Machine-learning estimates (not first-principles results):

Calculations on WO3(001) surface (P2_1/c) with ML-r2SCAN meta-GGA yield a γ_surf of 0.57 J/m². Calculations on BaCuSi2AlS7(10-11) surface (P3_1) with ML-r2SCAN meta-GGA yield a γ_surf of 0.42 J/m². Calculations on K2ZnP2O7(101) surface (P4_2/mnm) with ML-r2SCAN+U yield a γ_surf of 0.51 J/m². Calculations on the (010) surface plane of modderite (CoAs) with ML-r2SCAN meta-GGA yield a γ_surf of 1.21 J/m². With ML-DFT (PBEsol), we obtain for TaAg(110) surface (Pm-3m) a γ_surf of 1.91 J/m². With ML-r2SCAN meta-GGA, we obtain for the (20-1) surface of Hg2RuF8 (C2/m) a γ_surf of 0.21 J/m². Calculations on LiNbFe2P2(10-1) surface (P2_1/m) with ML-r2SCAN meta-GGA yield a γ_surf of 1.31 J/m². With ML-r2SCAN meta-GGA, we obtain for Y2Pd2Al(110) surface (C2/c) a γ_surf of 1.35 J/m². Calculations on KTaSe2(0001) surface (P6_3/mmc) with ML-r2SCAN+rVV10 yield a γ_surf of 0.62 J/m². With ML-r2SCAN meta-GGA, we obtain for HfO2(100) surface (Pbca) a γ_surf of 1.63 J/m². With ML-r2SCAN meta-GGA, we obtain for Mg2CdZnSe4(120) surface (Pmn2_1) a γ_surf of 0.41 J/m². With ML-r2SCAN+U, we obtain for BiV3O6(100) surface (Pbcm) a γ_surf of 0.83 J/m². Calculations on the (11-1) surface of RbGeH3 (P21/m) with ML-r2SCAN+rVV10 yield a γ_surf of 0.20 J/m². Calculations on EuPdSi2(100) surface (P2_1/m) with ML-r2SCAN meta-GGA yield a γ_surf of 1.27 J/m². With ML-r2SCAN meta-GGA, we obtain for KYMgSeS2(11-20) surface (R3m) a γ_surf of 0.67 J/m². Calculations on the (10-3) surface of RhIn11Se12Br12 (P1) with ML-r2SCAN+rVV10 yield a γ_surf of 0.29 J/m².